According to an ML model of the study of adsorption in HSE06 (starting from r²SCAN's structures), the (001) surface of RhCuAg in P4/nmm has a HSE06 adsorption energy of O of 2.4 eV.
According to ML-DFT-r2SCAN, a dilute Co solute in Ag in Fm-3m has a solution energy relative to the elemental solute of 1.2 eV.
According to ML-DFT-r2SCAN, amorphous Ge25As33Ga31S11 (remark: a learned potential made the glass) has a dielectric constant κ (static) of 18.
According to ML-r²SCAN+rVV10, Fr2TlYCl6 in Fm-3m has a hole effective mass of 0.8 mₑ.
At the ML-DFT-r2SCAN level, monoclinic Li6Nb2Cd3C6O18 in P2_1/m shows an isotope-pure κph at T = 300 K, averaged over directions (BTE, r2SCAN) of 1.7 W/(m K).
According to ML-r²SCAN with HSE06 band edges, C on N's site in GaN in P63mc (remark: further charges may be stable) has an E(0/-1) - E_VBM of 0.9 eV.
According to ML-r²SCAN+U+rVV10, LiIn2TiCl6 in C2/m has a hole effective mass of 5 mₑ.
According to ML-HSE06 with spin–orbit coupling, the junction between In0.375Ga0.625As0.375Sb0.625 and In0.25Al0.75As0.75Sb0.25 grown on InAs(001) (remark: this method failed a lab check) has a band offset VBM(In0.375Ga0.625As0.375Sb0.625) − VBM(In0.25Al0.75As0.75Sb0.25) of 0.4 eV.
According to ML-DFT-HSE06, orthorhombic potassium platinum protactinium selenide KPtPaSe3 in Cmcm has a predicted E_gap of 1.2 eV.
At the ML-DFT-r2SCAN level, a-Al2O3 covered by Be3Co, with 2 O/nm² at the interface (remark: a learned potential made the glass) shows an ideal work of separation with unrelaxed surfaces of 3.0 J/m2.
According to ML-r²SCAN+U, monoclinic barium chromium indium fluoride BaCr3In2F14 in P2_1/c has a shear elastic modulus of 23 GPa.
According to ML-r²SCAN on a learned potential's paths, calcium hopping between interstitial positions in orthorhombic calcium yttrium antimonide Ca3Y2Sb4 in P2_12_12_1 (ion charge: 1, path: the easiest) has a migration barrier of 0.6 eV.